Properties predicted by machine learning for real and hypothetical materials:

[ML-r2SCAN] crystalline V3WN4/a-HfSiO4 interface, interfacial oxygen 7 nm⁻² (remark: a learned potential made the glass; this method failed a lab check): WF_eff = 6.0 eV
[ML-r2SCAN] Au3Pd/a-HfO2 interface (remark: a learned potential made the glass; this method failed a lab check): WF_eff = 5.0 eV